Formula  Symmetry  Method  Modulus of rigidity (G) [GPa]
Sr2GeSiSb4  P-1  ML-r²SCAN+rVV10  17.3
Rb2KScBr6  P21/c  ML-r²SCAN+rVV10  7.4